Properties predicted by machine learning for materials that may not exist.

We ran ML-r2SCAN on tetragonal ZnAu₂F₈ [I422] and found that its largest longitudinal e is 0.00 C/m². When monoclinic CoAu₂Cl₈ [P2₁/c] is calculated with ML-r²SCAN+U, the Debye temperature is 165 K.